According to ML-r2SCAN, AgZrO3 in P-1, No. 2 has a modulus of rigidity of 44.1 GPa. At the ML-r2SCAN level, RbCaAuTe in P-1, No. 2 shows an estimated bandgap energy of 1.63 eV. At the ML-r2SCAN level, the Cu5SiO4(100) surface in Pnnm, No. 58 shows a surface energy per unit area of 0.65 J/m2. According to ML-r2SCAN+rVV10 with HSE06 band edges, the Y (0001)/1L-arsenene junction (remark: this method failed a lab check) has an n-type Schottky barrier height of 1.11 eV. According to ML-r2SCAN, Mg3Ga6As8 in P3m1, No. 156 has a bulk modulus K of 63 GPa. According to ML-r2SCAN+rVV10, Si44C29N27 glass (mass density 2.085 g cm⁻³) (remark: a learned potential made the glass) has an energy of formation of -0.15 eV per atom. According to ML-r2SCAN, Sr2FGa3Sn4 in P-4m2 has an estimated bandgap energy of 0.00 eV. At the ML-r2SCAN+rVV10 level, Bi (0001) on top of PtCoO2 (01−12) (remark: this method failed a lab check) shows an interfacial work of separation of 0.93 J/m2. According to ML-r2SCAN+rVV10 with HSE06 band edges, the YMg (100)/HgCdO2 (010) interface (remark: this method failed a lab check) has an n-type Schottky barrier height of -0.15 eV. According to ML-r2SCAN+rVV10, Rb2Te2 in P-62m, No. 189 (remark: without LO-TO splitting) has a maximum zone-center phonon frequency (no LO-TO splitting) of 178 1/cm. According to ML-r2SCAN+rVV10 with HSE06 band edges, Bi2OS2 (001)/CaMg2N2 (0001) has a band offset VBM(Bi2OS2) − VBM(CaMg2N2) of -0.83 eV. According to ML-HSE06 + SOC, the InAlAs (In content 50%)/AlAs heterojunction, coherently strained to (001)-oriented In0.75Al0.25As (remark: this method failed a lab check) has a band offset CBM(AlAs) − CBM(In0.5Al0.5As) of 0.14 eV. According to ML-r2SCAN, Ti2Ga on BP (110) has an energy per unit interface area of 0.77 J/m2. According to ML-r2SCAN+U and HSE06, Zn3ScInSe6 in R3m has an electronic contribution to the dielectric constant of 6.61. At the ML-r2SCAN, without spin-orbit coupling, over all directions level, Li2TaO3 in Cmcm, No. 63 shows an electron effective mass m* of 1.27 m0. At the ML-HSE06 level, LaYPtPb2Au in P1, No. 1 shows an estimated bandgap energy of 0.00 eV.